Estimates for ideal, clean interfaces

Crystal; Theory; Remark; Result
Ta(110) on W2C(101) (ζ-Fe2N structure); ML-r²SCAN+rVV10; this method has passed no lab check, and failed one on pairs that react; work of interfacial separation per unit area 5.06 J m-2
cubic LaRu2(110) deposited on orthorhombic ZrPtGe(100); ML-r²SCAN+rVV10; -; interface separation energy 4.04 J m-2
cubic Sc3InN(110) deposited on tetragonal CuAl2(110); ML-r²SCAN+rVV10; -; interface separation energy 2.57 J m-2
fcc Al(111) deposited on rhombohedral ZnTiO3(0001); ML-r²SCAN+rVV10; this method failed a lab check: work of separation; interface separation energy 1.18 J m-2
Pm-3m FeRh(100) on P4/mmm TaRu(101); ML-r²SCAN+rVV10; -; interface separation energy 4.11 J m-2
cubic CrN(100) deposited on tetragonal AgAlS2(101); ML-r²SCAN+rVV10; -; interface separation energy 1.36 J m-2
P-6m2 GaSe(0001) on R-3m YOF(01-12); ML-r²SCAN+rVV10; -; interface separation energy 0.43 J m-2
hexagonal YB2(10-11) deposited on L12 HfIr3(110); ML-r²SCAN+rVV10; -; interface separation energy 4.37 J m-2
anti-ThCr2Si2-type La2BiO2(101) deposited on C49 ZrSi2(010); ML-r²SCAN+rVV10; -; interface separation energy 1.92 J m-2
P63/mmc Ti2GaN(10-10) on I-42d AgInS2(101); ML-r²SCAN+rVV10; this method failed a lab check: work of separation; interface separation energy 1.26 J m-2
hexagonal TaB2(0001) deposited on hexagonal LaGa2(0001); ML-r²SCAN+rVV10; -; interface separation energy 3.92 J m-2
L10 NbIr(101) deposited on cubic CdTe(100); ML-r²SCAN+rVV10; this method failed a lab check: work of separation; interface separation energy 1.58 J m-2
Pd(111) on Ga2O3(0001) (corundum structure); ML-r²SCAN+rVV10; this method failed a lab check: a work of adhesion's change between two substrates; work of interfacial separation per unit area 1.45 J m-2
cubic ZrMo2(110) deposited on α-CdP2(110); ML-r²SCAN+rVV10; this method failed a lab check: work of separation; interface separation energy 3.18 J m-2
hexagonal NbN(10-10) deposited on trigonal GeO2(10-10); ML-r²SCAN+rVV10; this method failed a lab check: work of separation; interface separation energy 1.9 J m-2
cubic K2SiF6(110) deposited on orthorhombic perovskite NaMgF3(001); ML-r²SCAN+rVV10; -; interface separation energy 0.49 J m-2